| compound | symmetry | method | bulk modulus B [GPa] |
|---|---|---|---|
| HfGe3 | Pmma, #51 | ML-r²SCAN | 106 |
| NiNdB5O10 | P2_1/c, #14 | ML-r²SCAN | 167 |
| ZnSrOSe | P6_3mc, #186 | ML-r²SCAN | 62 |
| HfZn3 | P63/mmc | ML-r²SCAN | 115 |
| W3Ba4S7 | Fm-3m, #225 | ML-r²SCAN | 50.8 |
| Pt3TiY2Si4 | P-4m2, #115 | ML-r²SCAN | 152 |
| Tl7Ba2K7Ge14Te21S3 | C2/c, #15 | ML-r2SCAN+rVV10 | 23.8 |
| GaPt2La | Pnma, #62 | ML-r²SCAN | 119 |
| SnSbSSe2 | R-3 | ML-r2SCAN+rVV10 | 30.1 |
| ZnHg2S3 | Cc, #9 | ML-r2SCAN+rVV10 | 68 |
| ZnSrF4 | I4/mcm, #140 | ML-r²SCAN | 75 |
| Al4RhCoY2 | Amm2, #38 | ML-r²SCAN | 94 |
| BeMgSi2C3 | P6_3/mmc, #194 | ML-r²SCAN | 190 |
| Rh9InMg3Y3 | P4mm, #99 | ML-r²SCAN | 134 |
| InBaO | R-3m, #166 | ML-GGA-PBEsol | 47.2 |
| Na2GeSe2S | Cmc2_1, #36 | ML-r2SCAN+rVV10 | 26.6 |